ML estimates for materials that may not exist.

compound & symmetry & case & method & result \\
\hline
Bi3Ca6O(221) surface & Cmc21 & - & ML-RPBE & OOH adsorption energy (RPBE) 1.20 eV \\
Ca5Ge3Mg5N3(041) surface & Pbam & - & an ML model of the study of adsorption in HSE06+D4 (starting from r²SCAN's structures) & N adsorption energy (HSE06+D4) -0.56 eV \\
YbMo6S8 & R-3 & (0001) surface & ML-DFT-r2SCAN & E_ads(H) from r2SCAN 0.01 eV \\
BaSe4Tm2(111) surface & P2/m & - & ML-RPBE & ΔE_O (RPBE) 0.86 eV \\
Be4Ce3Cu4DyZn12(110) surface & P4mm & - & an ML model of the study of adsorption in HSE06+D4 (starting from r²SCAN's structures) & ΔE_ads(CO) at the HSE06-D4 level -2.06 eV \\
GaNaZn4(11-21) surface & P-6m2 & - & ML-RPBE & ΔE_N (RPBE) 0.72 eV \\
Pd4Sn3Sr2(021) surface & Cmce & - & an ML model of the study of adsorption in HSE06+D4 (starting from r²SCAN's structures) & S adsorption energy (HSE06+D4) -1.95 eV \\
AlCo2(01-12) surface & P-3m1 & - & ML-RPBE & ΔE_H (RPBE) -0.56 eV \\
Ba3O9Tc2Y(11-24) surface & P63/mmc & - & ML-DFT-r2SCAN & H2O adsorption energy using the regularized-restored SCAN (r²SCAN) functional -1.15 eV \\
Al3SiY4(001) surface & Imm2 & - & ML-BEEF-vdW, on RPBE's structures & energy of adsorption Ead of oxygen at the BEEF-vdW level -2.14 eV \\
N3Ti2Y(0001) surface & P-3m1 & - & ML-RPBE & ΔE_S (RPBE) -2.41 eV \\
ScZr2Pt9 & P4/mmm & (201) surface & ML-DFT-r2SCAN & H2O adsorption energy using the regularized-restored SCAN (r²SCAN) functional -1.01 eV \\
Mg2Sn & Fm-3m & (111) surface & ML-RPBE & ΔE_N (RPBE) 1.25 eV \\
MgPd2 & Pnma & (210) surface & an ML model of the study of adsorption in HSE06+D4 (starting from r²SCAN+D4's structures) & H adsorption energy (HSE06+D4) -0.63 eV \\
Ti9Pt2C8 & I4/mmm & (110) surface & ML-DFT-r2SCAN & E_ads(F) from r2SCAN -1.71 eV \\
NbPd21Te7(011) surface & P-1 & - & ML-RPBE & ΔE_N (RPBE) 0.55 eV \\
Fe3Ge2Te3(010) surface & P-1 & - & ML-RPBE & ΔE_C (RPBE) 3.47 eV \\
Al6Au5Mn(132) surface & Cmmm & - & ML-RPBE & ΔE_H (RPBE) 0.02 eV \\
Ge3SSc8Se4(10-11) surface & R-3m & - & an ML model of the study of adsorption in HSE06+D4 (starting from r²SCAN's structures) & H adsorption energy (HSE06+D4) -0.37 eV \\
B4Pd3Pt3(010) surface & Cmmm & - & ML-DFT-r2SCAN & E_ads(H) from r2SCAN -0.37 eV \\
CrW2TeO12 & P1 & (010) surface & ML-RPBE & ΔE_H (RPBE) -1.51 eV \\
CuBeInS3 & Cc & (010) surface & ML-DFT-r2SCAN & E_ads(H) from r2SCAN 0.43 eV \\
Si3Ti13(110) surface & Pm-3m & - & ML-RPBE & ΔE_O (RPBE) -3.22 eV \\
PdW(112) surface & I41/amd & - & an ML model of the study of adsorption in HSE06+D4 (starting from r²SCAN's structures) & H adsorption energy (HSE06+D4) -0.99 eV \\